Estimated by a model fitted to DFT

ML-estimated r²SCAN+rVV10 gives PtTe(0001) (R3̄m) on an InS(010) (Pnnm) substrate (remark: this method failed a lab check: work of separation) an interfacial work of separation of 0.36 J m⁻².
ML-estimated r²SCAN+rVV10 gives P63/mmc Mg(0001) on Fm-3m PbSe(111) (remark: this method failed a lab check: work of separation) an interfacial work of separation of 0.41 J m⁻².
ML-estimated r²SCAN+rVV10 gives Sb(0001) (R3̄m) on a Nb₃B₄(001) (Immm) substrate an interfacial work of separation of 2.37 J m⁻².
ML-estimated r²SCAN+rVV10 gives Gd₃BiO₃(001) (C2/m) on a RbLaSe₂(0001) (R3̄m) substrate an interfacial work of separation of 0.52 J m⁻².
ML-estimated r²SCAN+rVV10 predicts that Ti₂O₃(011̄2) (R3̄c) on a LaTaO₄(001) (P2₁/c) substrate (remark: this method failed a lab check: work of separation) has an interfacial work of separation of 1.37 J m⁻².
ML-estimated r²SCAN+rVV10 predicts that PdTe₂(0001) (P3̄m1) on a Ta₂AlC(0001) (P6₃/mmc) substrate has an interfacial work of separation of 2.78 J m⁻².
ML-estimated r²SCAN+rVV10 predicts that Au(111) (Fm3̄m) on a NbSi₂(101̄0) (P6₂22) substrate has an interfacial work of separation of 2.61 J m⁻².
ML-estimated r²SCAN+rVV10 gives Ag(111) bonded to rutile-type GeO₂(110) (remark: this method failed a lab check: a work of adhesion's change between two substrates) an interfacial work of separation of 0.86 J m⁻².
ML-estimated r²SCAN+rVV10 gives P63/mmc Os(10-11) on P63/mmc Zr2N2S(0001) (remark: this method failed a lab check: work of separation) an interfacial work of separation of 2.81 J m⁻².
ML-estimated r²SCAN+rVV10 predicts that SrSn₂As₂(0001) (R3̄m) on an Al(110) (Fm3̄m) substrate has an interfacial work of separation of 0.67 J m⁻².
ML-estimated r²SCAN+rVV10 predicts that Sr₄P₂O(110) (I4/mmm) on a Ca₅P₃O₁₂F(112̄0) (P6₃/m) substrate has an interfacial work of separation of 0.9 J m⁻².
ML-estimated r²SCAN+rVV10 predicts that V₃B₄(110) (Immm) on a Pt₂Ge₃(100) (Pnma) substrate has an interfacial work of separation of 3.09 J m⁻².
ML-estimated r²SCAN+rVV10 predicts that V(110) (Im3̄m) on an InGaP₂(100) (P4̄m2) [zincblende (110)] substrate (remark: this method failed a lab check: work of separation) has an interfacial work of separation of 3.11 J m⁻².
ML-estimated r²SCAN+rVV10 gives SrHBr(001) (P4/nmm) on a Zn₂SnO₄(001) (Imma) [spinel (100)] substrate an interfacial work of separation of 0.42 J m⁻².
ML-estimated r²SCAN+rVV10 gives Pm-3m TiRu(100) on Cc Cu2SnS3(010) (remark: this method failed a lab check: work of separation) an interfacial work of separation of 3.29 J m⁻².
ML-estimated r²SCAN+rVV10 predicts that DyH₂(111) (Fm3̄m) on a Ba₂Bi₂O₅(011) (P2₁/c) substrate (remark: this method failed a lab check: work of separation) has an interfacial work of separation of 1.24 J m⁻².